Surrogate-model predictions

| compound | case | method | kinetic barrier to long-range diffusion [eV] |
|---|---|---|---|
| SiC | Ca(C) diffusing via V(C) carrying total charge +2, 4H | estimated r2SCAN | 4.81 |